Output of a DFT surrogate (not first-principles results).

ML-DFT (r2SCAN) run on MgNi7Pd6Ru2 (C2/m, No. 12) finished: largest local spin moment inside an integration sphere = 1.37 μ_B
ML-DFT (r2SCAN) run on Mg2CrGa3 (Cmcm) finished: largest local spin moment inside an integration sphere = 2.79 μ_B
ML-r2SCAN+rVV10 run on MgCd3Cu5BiBr20 (P21, No. 4) finished: largest local spin moment inside an integration sphere = 0.53 μ_B
ML-r2SCAN+U run on LiFeVO4 (Pnma, No. 62) finished: largest local spin moment inside an integration sphere = 3.51 μ_B
ML-DFT (r2SCAN) run on MgIn2Co2Pt2Al (P-4m2) finished: largest local spin moment inside an integration sphere = 1.59 μ_B
ML-DFT (r2SCAN) run on MgTi2Zn2Ir2Al (P-4m2) finished: largest local spin moment inside an integration sphere = 0.41 μ_B
ML-DFT (r2SCAN) run on Gd2KCu2 (I4/mmm, No. 139) finished: largest local spin moment inside an integration sphere = 7.11 μ_B
ML-DFT (r2SCAN) run on BaFeB2N2O2 (C2/c) finished: largest local spin moment inside an integration sphere = 2.99 μ_B
ML-r2SCAN+U run on Ba3RaCu2Bi4O12 (C2/m, No. 12) finished: largest local spin moment inside an integration sphere = 0.63 μ_B
ML-r2SCAN+rVV10 run on Cu5BiCl12 (C2/m) finished: largest local spin moment inside an integration sphere = 0.57 μ_B
ML-r2SCAN+U run on Ca2Ti5RuO12 (Cm, No. 8) finished: largest local spin moment inside an integration sphere = 0.74 μ_B
ML-DFT (r2SCAN) run on Zr3MnZnN6 (Pmma, No. 51) finished: largest local spin moment inside an integration sphere = 2.38 μ_B
ML-r2SCAN+U run on Li2CrO(Nb2O7) (I-4, No. 82) finished: largest local spin moment inside an integration sphere = 1.59 μ_B
ML-r2SCAN+U run on Ca3NiNb2O9 (P-3m1, No. 164) finished: largest local spin moment inside an integration sphere = 1.69 μ_B
ML-r2SCAN+U run on Lu6MnIn5O18 (Cm, No. 8) finished: largest local spin moment inside an integration sphere = 3.36 μ_B
ML-r2SCAN+U run on Li2FeTiO4 (Pmn21) finished: largest local spin moment inside an integration sphere = 3.32 μ_B
ML-r2SCAN+rVV10 run on RbCeMnTe3 (Cmcm, No. 63) finished: largest local spin moment inside an integration sphere = 4.29 μ_B
ML-DFT (r2SCAN) run on GdSr3 (Fm-3m, No. 225) finished: largest local spin moment inside an integration sphere = 6.76 μ_B
ML-DFT (r2SCAN) run on Y3Co7Se2 (R-3m, No. 166) finished: largest local spin moment inside an integration sphere = 1.83 μ_B
ML-r2SCAN+rVV10 run on Cs2FeCoPS6 (P-1, No. 2) finished: largest local spin moment inside an integration sphere = 3.04 μ_B
ML-r2SCAN+rVV10 run on SbCrS2 (P21/m, No. 11) finished: largest local spin moment inside an integration sphere = 2.71 μ_B
ML-DFT (r2SCAN) run on Hf7TiFe7NiB24 (Cccm) finished: largest local spin moment inside an integration sphere = 1.79 μ_B
ML-DFT (r2SCAN) run on Y3FeCoCu2Ni (R3, No. 146) finished: largest local spin moment inside an integration sphere = 2.56 μ_B
ML-DFT (r2SCAN) run on Sr3Ca2Hf5Cr5O30 (P-31c) finished: largest local spin moment inside an integration sphere = 1.19 μ_B
ML-r2SCAN+U run on MgMoAs2O8 (C2/c, No. 15) finished: largest local spin moment inside an integration sphere = 1.06 μ_B
ML-DFT (r2SCAN) run on BaMnAs2 (P4/nmm, No. 129) finished: largest local spin moment inside an integration sphere = 3.94 μ_B
ML-DFT (r2SCAN) run on Zr5OsTe3 (C2/m, No. 12) finished: largest local spin moment inside an integration sphere = 0.25 μ_B
ML-DFT (r2SCAN) run on YCu7O12 (Im-3, No. 204) finished: largest local spin moment inside an integration sphere = 0.79 μ_B
ML-DFT (r2SCAN) run on V6AgSn (Pm-3) finished: largest local spin moment inside an integration sphere = 1.59 μ_B
ML-r2SCAN+rVV10 run on CsLiNiPt2PbS8 (C2/m, No. 12) finished: largest local spin moment inside an integration sphere = 1.15 μ_B
ML-r2SCAN+U run on CuMgV2O7 (C2, No. 5) finished: largest local spin moment inside an integration sphere = 0.71 μ_B
ML-DFT (r2SCAN) run on Cu2GeTeS3 (Immm) finished: largest local spin moment inside an integration sphere = 0.27 μ_B